Crystal	Space group	Functional	Debye temperature [K]
RhNi5Al3Sc2	Fd-3m, cubic	ML-r²SCAN	440
Ga2Sc	P6/mmm, hexagonal	ML-r²SCAN	401
Zr3NS	Cmcm, orthorhombic	ML-r²SCAN	477
Zn8Mg3Y	R3m, rhombohedral	ML-r²SCAN	352
Mg2PtAg	Fm-3m	ML-r²SCAN	259
Zr2Mn4Ni3Ge6	Fmm2	ML-r²SCAN	411
BiCo2O6	P-1	ML-r2SCAN+U	429
AuAsSe	Pca21	ML-r2SCAN+rVV10	179
Ni2Ta5Ti	P-4m2, tetragonal	ML-r²SCAN	346
SrBa2Ge2O7	P4/n, tetragonal	ML-r2SCAN+U	327
Ru2Pd3CuBa4O12	C2/m, monoclinic	ML-r²SCAN	345
Ba3AlBi2O9	P-3m1	ML-r²SCAN	453
Bi2Mg2Se5	P-3m1, trigonal	ML-r2SCAN+rVV10	221
SrGe7N10	Pc, monoclinic	ML-r²SCAN	492
Sc2CuO4	P21/m	ML-r²SCAN	547
Zn3As2S8	P-4n2, tetragonal	ML-r²SCAN	285
ScZr3Si2Ge5	P2/m, monoclinic	ML-r²SCAN	449
LaCuPF	P4/nmm	ML-r²SCAN	395
Zr5HfSc6	C2/m, monoclinic	ML-r²SCAN	282
TaTiTe4	P2/m, monoclinic	ML-r2SCAN+rVV10	189
FeBe3C4	C2/m, monoclinic	ML-r²SCAN	1011
Hf4H10ClNO	P-1, triclinic	ML-r2SCAN+rVV10	374
Ag3At2Pd5O10	Cm, monoclinic	ML-r²SCAN	227
YPd3Mn2	P63/mmc	ML-r²SCAN	297